Surrogate-model predictions for known or invented materials (not first-principles results):

Formula; Space group; Method; Interband ε2 at 1.25 eV
monoclinic In5C3; P21/c; ML-DFT-r2SCAN; 23.7
tetragonal Hf3Cu2; I4/mmm; ML-DFT-r2SCAN; 25.4
orthorhombic Zr6Fe2Pt; Immm; ML-DFT-r2SCAN; 37.6
cubic Na15Mg4; I-43d; ML-DFT-r2SCAN; 7.7
Ba10Ag5Te8As12Au15; R3m; ML-DFT-r2SCAN; 8.9
rhombohedral Mg4NbMo4W7N24; R3m; ML-DFT-r2SCAN; 2.61
orthorhombic Y3ZnAl; Cmcm; ML-r2SCAN+rVV10; 25.2
orthorhombic TiAu2Zn8; Immm; ML-DFT-r2SCAN; 42.0
tetragonal MgInAg2; P4/mmm; ML-DFT-r2SCAN; 28.0
monoclinic RhPt3Te8; C2/m; ML-r2SCAN+rVV10; 37.2
Mn2V2Fe4Ir; Ama2; ML-DFT-r2SCAN; 37.3
hexagonal Sr2Pt6Ge3; P-62m; ML-DFT-r2SCAN; 24.0